| Crystal | Symmetry | Case | Functional | Remark | Result |
|---|---|---|---|---|---|
| Si23.9Y9.2La3.7O55.7N7.6 glass | - | - | ML-r²SCAN | a learned potential made the glass | predicted gap with tail states 3.87 eV |
| TaSiSe4 | P2/m | (001) surface | ML-r²SCAN+D4 | - | work function 5.13 eV |
| GeSe | R3m | - | ML-HSE06, on the structure from r²SCAN+rVV10 | - | electronic permittivity in HSE06 23.9 |
| Ca2Sn3O8 | P63mc | - | ML-r²SCAN | - | shear modulus 37.6 GPa |
| C22H10F6 | P2_1/c | - | ML-r²SCAN | - | electronic permittivity 3.05 |
| C6H3CsV2O6 | P1 | - | ML-r²SCAN+rVV10 | - | hole mass 12.1 m_e |
| NaRhO2 | R-3m | V_O⁰, O-rich | ML-r²SCAN | - | defect formation energy 3.58 eV |
| Cs4LiSn8TeBr3Cl16 | P1 | - | ML-HSEsol | without LO-TO splitting | top optical phonon 333 cm⁻¹ |
| Sc2Ni3Ag4GeF20 | Imm2 | - | ML-r²SCAN+U | - | mean electron mass 0.63 electron masses |
| Ga2ReSiAg4(114) surface | I-4 | - | an ML model of the study of adsorption in HSE06+D4 (starting from r²SCAN's structures) | - | adsorption energy of H by HSE06+D4 -0.62 eV |
| amorphous Ge45Ga19Si19In17 oxide | - | - | ML-r²SCAN+rVV10 | a learned potential made the glass | density 4.30 g/cm³ |
| bilayer of MgTaSe3 | - | - | ML-r²SCAN+rVV10 | this method failed a lab check | work of separation 0.322 J/m² |
| Ag2Ta4O11 | R-3c | at 300 K | ML-r²SCAN | - | isotopically pure lattice thermal conductivity 1.50 W/(m K) |
| CuZn3AlS5 | P1 | - | ML-r²SCAN | - | predicted band gap 2.27 eV |
| BaGeO3(120) surface | Pnma | - | ML-r²SCAN | - | ionization potential 5.64 eV |
| Si28.5Y6.3B5Al2.1O20.3N37.8 glass | - | - | ML-r²SCAN+rVV10 | a learned potential made the glass | formation energy -1.79 eV/atom |